ML-r2SCAN+U predicts that Na9Tl3NiCo7W6O32 in P1 has an E_form of -1.83 eV atom⁻¹.